I4/mmm MoSi<sub>2</sub>(110) on Fm-3m Pt(111), fit 4 by ML-r2SCAN+rVV10 (remark: this method failed a lab check) -> work of separation 4.75 J/m²